## BaV4Ni3O14 (C2/c)
ML-HSE results
ion-clamped dielectric constant: 4.0

## La3BC3 (P2_1/m)
ML-HSE results
ion-clamped dielectric constant: 10

## CaBi2GeO6 (R3)
ML-r²SCAN results
ion-clamped dielectric constant: 5.2

## PrNdMo2N6 (Pc)
ML-r²SCANh results
ion-clamped dielectric constant: 10

## GdMgB5O10 (P2_1/c)
ML-HSE results
ion-clamped dielectric constant: 2.9

## C18H14N4O6Zn (P-1)
ML-r²SCAN and r²SCAN+rVV10 results
ion-clamped dielectric constant: 3.0

## MgZn2BeO4 (Pmn21)
ML-r²SCAN results
ion-clamped dielectric constant: 3.5

## CaMgBe2ZnCdO6 (P-1)
ML-r²SCAN results
ion-clamped dielectric constant: 3.6

## K3BeF5 (I4/mcm)
ML-r²SCAN results
ion-clamped dielectric constant: 1.9

## BaSr3OTe3 (P4/nmm)
ML-r²SCAN results
ion-clamped dielectric constant: 5.1

## PtAlNbO6 (Pnc2)
ML-HSE06, on the structure from r²SCAN results
electronic contribution to the relative permittivity at the HSE06 level: 5.6

## Mg4PdRu6WO24 (P2_1)
ML-HSE results
ion-clamped dielectric constant: 8